ML-r2SCAN+rVV10 gives the sodium palladium bromide NaPdBr4 (P21/c, no. 14) a hole mass of 5 m_e. an ML model of a dielectric-dependent hybrid + spin-orbit coupling predicts that the strontium stannate/sodium antimonate heterojunction, pseudomorphic on Ca0.5Pb0.5Zr0.5Ge0.5O3(001) (remark: this method failed a lab check) has an electron barrier from the first layer into the second of -1.6 eV. ML-r2SCAN+rVV10 with HSE06 band edges gives SrMg(111)/AlInAs2(100) [zincblende (110)] (remark: this method failed a lab check) an electron barrier of 0.5 eV. ML-r²SCAN gives Sb22In15Te63 glass (remark: a learned potential made the glass) a static dielectric constant of 35. ML-r2SCAN+rVV10 gives GeW2O8 (P-31c, no. 163) a hole mass of 4 m_e. an ML model of a learned potential gives Si13As4S83 glass a density of 1.9 g/cm³. ML-r2SCAN+rVV10 predicts that 1L-InSe in contact with rhodium ditelluride has a unrelaxed work of separation of 0.3 J/m². ML-HSE06 gives the titanium tin oxide TiSnO4 (Pmmm, no. 47) an estimated band gap of 3.4 eV. ML-r²SCAN gives a-SiO2/(Ce,Li)O_x/a-HfO2 (Ce:Li = 75:25 in the interlayer) (remark: a learned potential made the glass; this method failed a lab check; the HfO2 is largely crystalline) a threshold shift of -0.61 V. ML-HSE06 predicts that Ca3Y3SnTe6Se2 (Pbca) has an estimated band gap of 0.1 eV. ML-r²SCAN gives the Nb-Ru-Pt-Zn compound NbRuPtZn (Pmmm, no. 47) a shear modulus of 85 GPa. ML-r2SCAN+U gives MnScO2Br (Cm) an estimated band gap of 3.3 eV. ML-HSE06 gives an Y_Mg center in magnesium hafnium nitride MgHfN2 (I41/amd, no. 141) (remark: further charges may be stable) a transition level above valence band (0/-1) of 2.2 eV. ML-r²SCAN gives a CsSmP2S6(100) slab (P21, no. 4) (remark: 4f levels left out) an ionization energy of 5.5 eV. ML-r²SCAN gives Y2Zr3ScGa2Sn (R-3m, no. 166) a phonon-limited resistivity at 300 K of 112 μΩ cm. an ML model of a dielectric-dependent hybrid + spin-orbit coupling predicts that the lead metastannate/Sr0.5Pb0.5SnO3 heterojunction, pseudomorphic on PbZr0.75Ti0.25O3(001) (remark: this method failed a lab check) has a hole barrier from the first layer into the second of 0.1 eV. ML-r²SCAN gives Y2VRu5P2 (P4/mbm) a plasma frequency of 2.6 eV. ML-r2SCAN+rVV10 with HSE06 band edges predicts that a barium antimonate (11-20)/Ga3PO7(11-20) junction has a valence offset (film less substrate) of -0.4 eV. ML-r2SCAN+rVV10 with HSE06 band edges gives Cu3Au(111) on top of scandium disilicate (111) (thortveitite structure) an electron barrier of 2.3 eV. ML-HSE06 + spin-orbit coupling predicts that the InAsP (P content 56.25%)/InGaAs (In content 37.5%) heterojunction, pseudomorphic on InAs0.625Sb0.375(001) (remark: this method failed a lab check) has an electron barrier from the first layer into the second of -0.2 eV. ML-r2SCAN+rVV10 gives the Mg-Pt compound Mg3Pt5 (Cmmm, no. 65) a formation energy of -0.8 eV/atom. ML-r2SCAN+rVV10 gives H23C27N5O3 (P-1, no. 2) a hole mass of 10 m_e. ML-r²SCAN gives the Y-Ti-Au compound YTi20Au3 (Cmc21, no. 36) an estimated band gap of 0.0 eV. ML-r²SCAN predicts that La5Gd4N9 (Pbcm) has a shear modulus of 56 GPa.